Surrogate-model predictions

According to ML-predicted HSE06, the Fe_Ga-Na_i complex in beta-Ga2O3 [C2/m] has a binding energy (positive if they attract) (Fe_Ga(0) + Na_i(+1) → Fe_Ga–Na_i(+1)) of 0.05 eV. At the ML-estimated HSE06 level, a Na interstitial beside a V_Ga vacancy in zinc-blende GaAs shows a binding energy (positive if they attract) (between neutral defects) of 1.72 eV. At the surrogate HSE06 level, a nearest-neighbor pair of Si on the Zr site and In replacing a Zr atom in monoclinic ZrO2 shows an association energy for In_Zr(-1) + Si_Zr(+1) → In_Zr–Si_Zr(0) of 0.6 eV. According to ML-predicted HSE, a pair made of an indium atom occupying a hafnium lattice site and the vanadium interstitial in m-hafnia has a complex binding energy for n-type limit, E$_F$ = E$_c$ (positive = bound) of 0.21 eV. According to ML-HSE06, a vacancy on the Si sublattice adjacent to one Li atom in an interstitial position in zinc-blende SiC has a binding energy (positive if they attract) (between neutral defects) of 2.84 eV. According to estimated HSE06, the Si-on-Ti substitution in the first coordination shell of the Sr monovacancy in tetragonal SrTiO3 has a charge-neutral pair binding energy of 0.1 eV. According to ML-estimated HSE06, the F_i-Na_i pair in Hf0.5Zr0.5O2 in hafnia's polar orthorhombic form, with Hf and Zr in alternate (001) planes has an energy gain upon F_i(-1) + Na_i(+1) → F_i–Na_i(0) of 0.53 eV. According to ML-predicted HSE06, a single Se atom replacing S in the first coordination shell of substitutional Cu on the Mo site in 2H-MoS2 [P63/mmc] has a pair binding energy for a Fermi level at the valence band's top of 0.13 eV. At the ML-HSE06 level, a complex of N on the O sublattice and Ta occupying one Si site at nearest-neighbour separation in zircon, ZrSiO4 shows a defect-pair binding energy for N_O(-1) + Ta_Si(0) → N_O–Ta_Si(-1) of 0.29 eV. At the surrogate HSE06 level, the 1NN complex of the H interstitial with Te substituting for O in wurtzite BeO shows a binding energy of the pair in charge state -1 of 0.64 eV. According to ML-predicted HSE06, an empty Zn lattice site next to the Ta_Zn substitutional defect in InGaZnO4 [P2/m] (an ordered alloy) has a neutral binding energy of 5.44 eV. At the ML-estimated HSE06 level, F on the N site paired with a Sn atom occupying a Ga site in α-GaN shows a binding energy for F_N(0) + Sn_Ga(+1) → F_N–Sn_Ga(+1) of 1.11 eV. According to estimated HSE06, a titanium atom occupying an aluminum site beside silicon at an aluminum site in θ-Al2O3 [C2/m] has an energy lowering upon pairing, Si_Al(+1) + Ti_Al(-1) → Si_Al–Ti_Al(0) of 0.74 eV. According to estimated HSE06, W substituting for Ge beside B replacing a Ge atom in quartz-type GeO2 has a neutral-state association energy of 3.03 eV. At the estimated HSE06 level, the Na_Ce substitutional defect next to a vacant O site in fluorite CeO2 shows a binding energy with pair and constituents neutral of 4.78 eV. According to ML-predicted HSE06, the In_Mg-F_i complex in B1 MgO has a neutral binding energy of 5.46 eV. According to ML-estimated HSE06, the Cl_As-Sn_Al pair in zinc-blende AlAs has a binding energy with the Fermi level at the valence band's top of -0.86 eV. At the estimated HSE06 level, one Y atom in place of a host Al atom immediately neighbouring one Fe atom in an interstitial position in 2H-AlN shows a pair binding energy (Y_Al(0) + Fe_i(+2) → Y_Al–Fe_i(+2)) of 0.37 eV. At the ML-HSE06 level, Br on O's site next to Si on Sn's site in rutile SnO2 shows a complex binding energy, Br_O(+1) + Si_Sn(0) → Br_O–Si_Sn(+1) of 0.61 eV. At the ML-HSE06 level, substitutional C on the N site directly beside one In atom in place of a host Si atom in orthorhombic Si2N2O shows a charge-neutral pair binding energy of 0.67 eV. At the estimated HSE06 level, an interstitial Be atom and Cd occupying one Zn site side by side in zinc-blende ZnS [F-43m] shows a complex binding energy with E_F at mid-gap of 0.23 eV. At the ML-predicted HSE06 level, O on P's site next to interstitial Cu in zinc-blende InP shows an association energy for O_P(+1) + Cu_i(+1) → O_P–Cu_i(+2) of -0.11 eV. According to ML-HSE06, B on Si's site next to Pd on Ge's site in zinc-blende SiGe (an ordered alloy) has a binding energy for all-neutral constituents of 0.6 eV. According to ML-estimated HSE06, the C_Si-P_N pair in β-Si3N4 has a defect-pair binding energy for C_Si(+1) + P_N(+1) → C_Si–P_N(+2) of 3.12 eV. According to surrogate HSE06, Sn on the Cu site next to interstitial Ni in cuprite Cu2O has a binding energy at E_F = mid-gap of 0.22 eV. At the estimated HSE06 level, the B_C-Co_i pair in diamond shows a binding energy (positive if they attract) (B_C(-1) + Co_i(0) → B_C–Co_i(-1)) of 0.29 eV. According to surrogate HSE06, the La_O-Fe_i pair in hexagonal La2O3 has a binding energy of the complex formed via La_O(+5) + Fe_i(+2) → La_O–Fe_i(+7) of -0.78 eV. At the ML-HSE06 level, substitutional Ga on the Zn site and a single Ti atom replacing Zn side by side in wurtzite ZnO shows a charge-conserving binding energy for Ga_Zn(+1) + Ti_Zn(+1) → Ga_Zn–Ti_Zn(+2) of -0.51 eV. At the ML-predicted HSE06 level, Li in place of one W atom paired with a Nb atom occupying a W site in bulk 2H-WSe2 shows an energy gain upon Li_W(+1) + Nb_W(-1) + h⁺ → Li_W–Nb_W(+1) of 0.71 eV. At the surrogate HSE06 level, the Mg_B-Zn_B pair in bulk hexagonal BN shows an energy lowering upon pairing, Mg_B(+1) + Zn_B(0) → Mg_B–Zn_B(+1) of 1.18 eV. According to surrogate HSE06, the C_O-Ca_Ti complex in anatase TiO2 [I41/amd] has a binding energy associated with C_O(+4) + Ca_Ti(-2) → C_O–Ca_Ti(+2) of 1.03 eV. At the ML-HSE06 level, Cd on Hf's site next to Se on O's site in HfSiO4 [I41/amd] shows a binding energy (positive if they attract) (Cd_Hf(-1) + Se_O(+2) → Cd_Hf–Se_O(+1)) of 2.79 eV.